Ti3RhPdIn3 (P-6), neutral In vacancy, In-rich by ML-r2SCAN → defect formation energy 2.08 eV
Hf2Bi (I4/mmm), neutral Bi vacancy, Bi-rich by ML-r2SCAN+rVV10 → defect formation energy 3.21 eV
CsZnBi (Cmcm), neutral Bi vacancy, Bi-rich by ML-r2SCAN+rVV10 → defect formation energy 2.20 eV
Fe4CoSn (P4/mmm), neutral Sn vacancy, Sn-rich by ML-r2SCAN → defect formation energy 1.27 eV
Mg$_3$Pd$_4$Bi (Im$\bar{3}$m), neutral Mg monovacancy (V$_\text{Mg}$), Mg-rich by ML-r2SCAN → defect formation energy 1.63 eV
AgMo$_2$PtS$_4$ (P4$_2$/m), neutral S monovacancy (V$_\text{S}$), S-rich by ML-r2SCAN → defect formation energy 3.11 eV
CuMn$_2$InSe$_4$ (Cm), neutral Cu monovacancy (V$_\text{Cu}$), Cu-rich by ML-r2SCAN+rVV10 → defect formation energy 0.42 eV
nickel(II) tungstate (P2/c), neutral O monovacancy (V$_\text{O}$), O-rich by ML-r2SCAN → defect formation energy 5.14 eV
LaRu$_2$Ge$_2$ (I4/mmm), neutral La monovacancy (V$_\text{La}$), La-rich by ML-r2SCAN → defect formation energy 5.04 eV
CaAg$_3$Sb$_2$ (Immm), neutral Ca monovacancy (V$_\text{Ca}$), Ca-rich by ML-r2SCAN → defect formation energy 3.03 eV
HfLa$_5$ (Cmcm), neutral La monovacancy (V$_\text{La}$), La-rich by ML-r2SCAN+rVV10 → defect formation energy 1.51 eV
Ca$_2$MoO$_4$ (Pbca), neutral O monovacancy (V$_\text{O}$), O-rich by ML-r2SCAN+U → defect formation energy 5.49 eV
Cr$_3$PdN (P$\bar{4}$m2), neutral N monovacancy (V$_\text{N}$), N-rich by ML-r2SCAN → defect formation energy 2.65 eV
Sn$_3$AlC (R$\bar{3}$m), neutral Sn monovacancy (V$_\text{Sn}$), Sn-rich by ML-r2SCAN → defect formation energy 1.44 eV
iron thiogallate (Cccm), neutral S monovacancy (V$_\text{S}$), S-rich by ML-r2SCAN+rVV10 → defect formation energy 2.88 eV
Li2PtSi (P4/mmm), neutral Pt vacancy, Pt-rich by ML-r2SCAN → defect formation energy 2.28 eV
Br2H9BP2O8 (Fdd2), neutral H vacancy, H-rich by ML-r2SCAN → defect formation energy 1.84 eV
NiRh$_3$S$_6$ (Pm), neutral Rh monovacancy (V$_\text{Rh}$), Rh-rich by ML-r2SCAN → defect formation energy 2.39 eV
MgTiO3 (R-3), neutral Mg vacancy, Mg-rich by ML-r2SCAN → defect formation energy 9.48 eV
PtB2S4 (C2/m), neutral Pt vacancy, Pt-rich by ML-r2SCAN → defect formation energy 1.73 eV
BIrO₆Sr (P312, #149), V(O)⁰ defect, O-rich limit by ML-r2SCAN → defect formation energy 0.56 eV
Sb$_2$Se (P$\bar{3}$m1), neutral Se monovacancy (V$_\text{Se}$), Se-rich by ML-r2SCAN+rVV10 → defect formation energy 1.58 eV
lanthanum stannate (Pnnm), neutral O monovacancy (V$_\text{O}$), O-rich by ML-r2SCAN+U → defect formation energy 4.30 eV
Li6Y6BePSe5I13 (P-1), neutral Li vacancy, Li-rich by ML-r2SCAN → defect formation energy 2.90 eV